Approximate values from a learned model for known or invented materials (not simulated directly):

| Compound | Space group | Functional | CBM effective mass [mₑ] |
|---|---|---|---|
| K7SiSn3Se9S3 | C2/c | ML-r²SCAN+rVV10 | 2.23 |